Properties predicted by machine learning for materials that may not exist (not first-principles results)

We ran ML-DFT (r2SCAN) on orthorhombic MnIn18Co3B4 (No. 31) and found that its average speed of sound is 2.5 km/s.
We ran ML-r2SCAN+rVV10 on monoclinic TeS5 (No. 5) (at T = 300 K) and found that its four-phonon scattering as a percentage of all scattering of heat-carrying phonons is 13.
When EuRh2 (Fd-3m) is calculated with ML-DFT (r2SCAN), the volume-specific absorption cross-section σ_abs/V of a small sphere in H₂O (700–1350 nm) is 3.4 μm²/μm³.
We ran ML-r2SCAN and HSE06 on monoclinic Hg3CuNb2O9 (No. 12) and found that its refraction index is 2.3.